Yb2Pd3Hg [P4mm]
functional: ML-DFT-r2SCAN
bulk elastic modulus: 92 GPa